Estimated by a model fitted to DFT

formula & space group & case & functional & remark & result \\
\hline
corundum (alumina) & - & complex formed by a Fe substitutional on Al and a Re substitutional on Al & surrogate HSE06 & - & association energy for neutral pair from neutral constituents (positive = bound) 1.42 eV \\
4H-silicon carbide & - & complex formed by a Mg substitutional on Si and a Si-on-C antisite defect & ML-predicted HSE06 & shallow levels aren't counted & E(0/-) - E_VBM 1.39 eV \\
monoclinic HfO2 & P21/c & In on Hf's site next to interstitial vanadium (V, which isn't a vacancy) & ML-predicted HSE06 & shallow levels aren't counted & E_CBM - E(2+/+) 2.97 eV \\
wurtzite ZnO & P63mc & C on O's site next to Sn on Zn's site & estimated HSE06 & shallow levels aren't counted & E(+/0) - E_VBM 2.33 eV \\
alpha-quartz silica & P3221, No. 154 & complex formed by a N substitutional on O and an Y substitutional on Si & ML-HSE06 & - & association energy for EF at the CBM (positive = bound) -1.51 eV \\
monoclinic gallium oxide & - & complex formed by an Al substitutional on Ga and vanadium at an interstitial site & ML-HSE06 & - & association energy for Fermi level at the host's own trapped hole's level (positive = bound) 0.02 eV \\
diamond cubic Si & Fd-3m & interstitial C next to interstitial Cu & ML-HSE06 & - & association energy for EF at the VBM (positive = bound) 0.48 eV \\
wurtzite gallium nitride & P63mc, No. 186 & complex formed by a vacancy on the Ga sublattice and C at an interstitial site & ML-HSE06 & shallow levels aren't counted & E(2+/+) - E_VBM 0.38 eV \\